Machine-learning estimates, not calculations

With ML-predicted HSE06, we obtain for Ca replacing an Al atom paired with Cd replacing an Al atom in wurtzite AlN (P63mc) (remark: shallow levels aren't counted) a 0/-1 level relative to the VBM of 0.93 eV.